# Approximate values from a learned model (not simulated directly)

Crystal	Space group	Case	Method	Remark	Result
ZnO(10-10) covered by Rh2Sn	-	-	ML-DFT (r2SCAN)	-	interface energy E_int 1.2 J m⁻²
a-Si35.6Ca4.8O26.8N32.8	-	-	ML-r²SCAN with HSE06's shift	a learned potential made the glass; this method failed a lab check	estimated Tauc gap 5.0 eV
orthorhombic Y4N2S3	Pnnm, #58	neutral vacancy on the yttrium sublattice (V_Y), Y-rich growth conditions	ML-DFT (r2SCAN)	-	formation enthalpy 8.3 eV
monoclinic cadmium hafnium tantalum oxide (CdHfTa2O8)	C2/c, #15	-	ML-hybrid DFT (HSE06)	without LO-TO splitting	highest phonon wavenumber at q = 0 (without LO–TO splitting) 872 cm^-1